# Predictions of a model fitted to DFT for real and hypothetical materials

We ran ML-r2SCAN+rVV10 on Li3NbO4(110) on top of LaP(100), lattice match 2 (remark: this method failed a lab check) and found that its ideal work of separation (W_sep) is 0.64 J/m².
When an YB2/BAs(001) Schottky junction is calculated with ML-r2SCAN with HSE06 band edges (remark: this method failed a lab check), the electron barrier height is 1.22 eV.
When amorphous SiO2/HfO2 with an oxide layer of 75% Pr and 25% Hg is calculated with ML-r2SCAN (remark: a learned potential made the glass; this method failed a lab check; the HfO2 is largely crystalline), the V_t shift is -0.777 V.
When the (10-14) surface of Ba2GaWO6 in R-3m (from the bulk band edges) is calculated with ML-HSE06, the valence band maximum below the vacuum level is 3.73 eV.
When the (001) surface plane of MgPtO3 in C2/m (from the bulk band edges) is calculated with ML-HSE06, the valence band maximum below the vacuum level is 7.18 eV.
We ran ML-HSE06 on Ni incorporated on the Si sublattice (Ni_Si) in CdSiP2 in I-42d (remark: further charges may be stable) and found that its (0/-1) thermodynamic transition level above the valence band edge is 0.59 eV.
When Sb solute in Pd at 650 K is calculated with ML-r2SCAN, the free energy of solute segregation to grain boundaries is -0.36 eV.
When a neutral N vacancy (V_N) in GaHf3N5 in Cmcm (N-rich) is calculated with ML-r2SCAN, the E_form is 2.21 eV.
When Si and Cs on each other's sites in CsSi27Sb3 in Cmmm (charge: 0) is calculated with ML-r2SCAN+rVV10, the formation energy of a close antisite pair is 4.16 eV.
We ran ML-r2SCAN on Mg3ZnIn3Co3 in P1 and found that its formation energy from the elements is 0.03 eV atom⁻¹.
We ran ML-r2SCAN on a single Sb ↔ Ge site swap in NbGeSb in P4/nmm (charge: 0) and found that its formation energy of a close antisite pair is 1.21 eV.
We ran ML-r2SCAN+rVV10 with HSE06 band edges on CrN(100) deposited on Mg3NF3(100) and found that its valence band offset E_v(CrN) − E_v(Mg3NF3) is 2.24 eV.
We ran ML-r2SCAN+rVV10 on a-SiO2-ZrO2 (molar ratio 54:46) (remark: a learned potential made the glass) and found that its ΔE_form is -3.24 eV atom⁻¹.
When the (011) surface plane of Hf3Mg7In5Mo13 in P1 is calculated with ML-r2SCAN, the surface energy γ is 1.52 J/m².
We ran ML-r2SCAN+rVV10 on amorphous Ga63Sn24Ag13 oxide (remark: a learned potential made the glass) and found that its elastic modulus (E) is 113 GPa.
When SrMg12Zn23O36 in Cm is calculated with ML-r2SCAN, the estimated VBM–CBM gap is 1.99 eV.